## Nb (niobium), single tantalum impurity atom
ML-DFT (r2SCAN) results
solution energy relative to the elemental solute: 0.0 eV